Predictions of a model fitted to DFT for known or invented materials

ML-r2SCAN+U run on Fe3Si2GeF18 in P-1 finished: modulus of rigidity (G) = 22.7 GPa
ML-r2SCAN meta-GGA run on Ru3As2 in C2/m, (001) facet finished: surface energy γ = 1.27 J m-2
ML-r2SCAN with hybrid band edges run on 1L WS2/Al0.8Sr0.2O1.02N0.25 interface (remark: a learned potential made the glass; this method failed a lab check) finished: CBO (barrier for electrons) = 2.44 eV
ML-HSE06 hybrid DFT run on melt-quenched amorphous silicon aluminum yttrium oxide (Si0.44Al0.35Y0.21O1.72) (remark: a learned potential made the glass) finished: predicted band gap including tail states = 5.69 eV
ML-r2SCAN+rVV10 with HSE06 band edges run on P3121 Te(10-10) on Fm-3m LiI(100), fit 2 finished: valence band offset E_v(Te) − E_v(LiI) = 1.56 eV
ML-HSE06 hybrid DFT run on Ca5YWO7F5 in P1 finished: predicted band gap = 5.05 eV
ML-r2SCAN+rVV10 with HSE06 band edges run on 1L ZrS2 in contact with CoSi2(111) (remark: this method failed a lab check) finished: electron Schottky barrier = 0.40 eV
ML-r2SCAN meta-GGA run on Ag2Cu2ThSiO4(AsO4)2 in C2/c, (110) surface finished: ionisation energy = 6.02 eV
ML-r2SCAN+U run on Ta6Te3Mo2WO21 in C2 finished: formation energy per atom = -2.50 eV per atom
ML-r2SCAN+rVV10 run on Mg7In17Si7AsP30 in P21 finished: electron effective mass = 0.225 m0
ML-r2SCAN meta-GGA run on V3Ga2As in P4132, (110) facet finished: work function φ = 4.52 eV
ML-r2SCAN meta-GGA run on melt-quenched amorphous Se-W-La (39 at.% W and 10 at.% La, balance Se) (remark: a learned potential made the glass) finished: static dielectric constant = 17.5
ML-HSE06 hybrid DFT run on AgInTeS in Cc, Sr_Ag (remark: further charges may be stable) finished: ε(+/0) − E_v = 1.16 eV
ML-r2SCAN meta-GGA run on B5GaTa8 in I-4 finished: formation energy per atom = -0.58 eV per atom
ML-r2SCAN+rVV10 with HSE06 band edges run on SrSn2As2(0001) (R-3m) contact to SrN2O6(110) (Pa-3) (remark: this method failed a lab check) finished: electron Schottky barrier = 0.63 eV
ML-r2SCAN meta-GGA run on Mg2Pt2Ag in I4/mmm finished: formation energy per atom = -0.61 eV per atom
ML-r2SCAN+rVV10 run on melt-quenched amorphous Si0.5C0.5:H (18 at.% H, 1.965 g/cm3) (remark: a learned potential made the glass) finished: elastic modulus (E) = 123 GPa
ML-r2SCAN meta-GGA run on MnFe3B4 in Pm, (001) surface finished: surface energy γ = 2.47 J m-2
ML-r2SCAN+rVV10 run on GaO(OH) in Pmn21 finished: m_h = 2.67 m0
ML-r2SCAN meta-GGA run on Sc5Zn5Ni4Pd4 in P4/mmm finished: bulk elastic modulus = 124 GPa
ML-r2SCAN+rVV10 run on melt-quenched amorphous silicon aluminum magnesium oxide (Si0.38Al0.36Mg0.26O1.56) (remark: a learned potential made the glass) finished: mass density (ρ) = 2.77 g/cc
ML-r2SCAN meta-GGA run on amorphous Si83Ta17 oxide (remark: a learned potential made the glass) finished: formation energy E_f = -2.93 eV per atom
ML-r2SCAN+rVV10 run on Al2O3(0001) (R-3c) grown on ZrSi2(010) (Cmcm) (remark: this method failed a lab check) finished: separation work = 2.16 J m-2
ML-r2SCAN meta-GGA run on Ir2SnSb4Te in P-1 finished: m_h = 0.272 m0
ML-r2SCAN meta-GGA run on CsSnTe2 in P6122 finished: modulus of rigidity (G) = 4.83 GPa
ML-r2SCAN meta-GGA run on melt-quenched amorphous Zr-C-N (27 at.% C and 7 at.% N, balance Zr, 2.428 g/cm3) (remark: a learned potential made the glass) finished: static dielectric constant = 17.3
ML-r2SCAN+rVV10 run on melt-quenched amorphous zinc silicon tungsten oxide (Zn0.75Si0.14W0.11O1.36) (remark: a learned potential made the glass) finished: mass density (ρ) = 5.39 g/cc
ML-r2SCAN meta-GGA run on K2Fr2Sb2F10·3H2O in Cmcm finished: predicted band gap = 5.14 eV
ML-r2SCAN with HSE06 band edges run on CaAg on diamond(111) (remark: this method failed a lab check) finished: electron Schottky barrier = 4.05 eV
ML-r2SCAN meta-GGA run on TlNb3O6 in P6322 finished: modulus of rigidity (G) = 40.3 GPa
ML-r2SCAN meta-GGA run on a-Ni-Bi (43 at.% Bi, balance Ni) (remark: a learned potential made the glass; the modulus is about 15% above a fully relaxed glass's) finished: elastic modulus (E) = 47.1 GPa
ML-r2SCAN with HSE06 band edges run on Ti2AlC/4H-SiC(000-1) contact (remark: this method failed a lab check) finished: electron Schottky barrier = 0.48 eV